Machine-learning estimates, not calculations

2H-WS2, extra Co atom between lattice sites and one Cl atom in place of a host S atom on neighbouring sites by estimated HSE06 → pair binding energy for a Fermi level at the valence band's top -0.51 eV